Machine-learning estimates, not calculations

surrogate r²SCAN+rVV10 run on P63mc CdSe(10-10) on Cmcm KCuO2(010) finished: interface separation energy = 0.2 J m-2
surrogate r²SCAN+rVV10 run on cubic ZrB12(110)/cubic CuI(110) interface (remark: this method failed a lab check: work of separation) finished: interface separation energy = 1.36 J m-2
surrogate r²SCAN+rVV10 run on Cmmm Ta5B6(010) on P63/mmc Ru(0001) finished: interface separation energy = 6.67 J m-2
surrogate r²SCAN+rVV10 run on MAX-phase Ti2AlN(0001)/A15 Cr3Si(100) interface finished: interface separation energy = 4.92 J m-2
surrogate r²SCAN+rVV10 run on orthorhombic CaTiO3(010)/tetragonal Ga2AsP(112) [zincblende (110)] interface finished: interface separation energy = 0.54 J m-2
surrogate r²SCAN+rVV10 run on cubic HfC(100)/hexagonal AlN(11-20) interface (remark: this method failed a lab check: work of separation) finished: interface separation energy = 1.31 J m-2
surrogate r²SCAN+rVV10 run on Fd-3m LaRu2(100) on P-421m BaSe3(001) (remark: this method failed a lab check: work of separation) finished: interface separation energy = 2.7 J m-2
surrogate r²SCAN+rVV10 run on orthorhombic CuTe(001)/cubic NaF(100) interface (remark: this method failed a lab check: work of separation) finished: interface separation energy = 0.19 J m-2